CdCl₂·F₂O in No. 2 was studied in ML-HSE06+D3, where its predicted band gap equals 3.7 eV.